Calculated results with some random noise added

alpha-alumina, N-vacancy pair (N_O–V_O); approximate HSE06; transition level above valence band (+3/+2): 0.87 eV
HfSiO4 (hafnium silicate) (space group I41/amd), F-vacancy pair (F_O–V_O); approximate HSE06; binding energy (positive if they attract) (F_O(+1) + v_O(+2) → F_O–v_O(+3)): -0.12 eV
hexagonal lanthanum oxide (space group P-3m1), oxygen divacancy (V_O–V_O); approximate HSE06; transition level below conduction band (-2/-3): 0.09 eV
wurtzite aluminum nitride (space group P63mc), C-Ca pair (C_N–Ca_Al); approximate HSE06; transition level above valence band (0/-1): 1.2 eV
low quartz (silica), Sn-Zr pair (Sn_Si–Zr_Si); approximate HSE06; transition level below conduction band (+1/0): 7.58 eV
ZB gallium arsenide, Mg-N pair (Mg_Ga–N_As); approximate HSE06; binding energy (positive if they attract) (Mg_Ga(-1) + N_As(0) → Mg_Ga–N_As(-1)): 1.09 eV
rhombohedral lanthanum aluminate, Sr-vacancy pair (Sr_La–V_Al); approximate HSE06; binding energy (positive if they attract) (Sr_La(-1) + v_Al(-3) → Sr_La–v_Al(-4)): 0.02 eV
InGaZnO4 (IGZO) (space group P2/m), Li-Mg pair (Li_Zn–Mg_Zn), chemically ordered alloy; approximate HSE06; binding energy (positive if they attract) (Fermi level at the conduction band's bottom): 0.32 eV
HfO2 (space group Pca21), N on O's site next to Ta on Hf's site; approximate HSE06 (remark: some electrons of N_O–Ta_Hf(-3) may be the host's own); transition level below conduction band (-1/-3): 0.42 eV
2H-tungsten disulfide, Cl-H pair (Cl_S–H_i); approximate HSE06; transition level above valence band (+2/0): 0.21 eV
m-zirconia, Mg-F pair (Mg_Zr–F_i); approximate HSE06 (remark: Mg_Zr–F_i(-1) can rearrange into a lower defect; Mg_Zr–F_i can rearrange into a lower defect); transition level above valence band (-1/-3): 2.22 eV
diamond (carbon), As-P pair (As_C–P_C); approximate HSE06; binding energy (positive if they attract) (As_C(+1) + P_C(+1) → As_C–P_C(+2)): -2.57 eV
β-gallium oxide, Cl-In pair (Cl_O–In_Ga); approximate HSE06; binding energy (positive if they attract) (Cl_O(+1) + In_Ga(0) → Cl_O–In_Ga(+1)): -0.52 eV
Mo (space group Im-3m), F migration by the interstitial mechanism, bcc; approximate r²SCAN; migration barrier (in all three dimensions): 0.67 eV
diamond cubic silicon (space group Fd-3m), substitutional Au impurity neighboring an interstitial vanadium atom; approximate HSE06; binding energy (positive if they attract) (Au_Si(-1) + vanadium_i(0) → Au_Si–vanadium_i(-1)): 1.53 eV
bixbyite indium oxide, F-Mg pair (F_O–Mg_In); approximate HSE06; binding energy (positive if they attract) (between neutral defects): 1.99 eV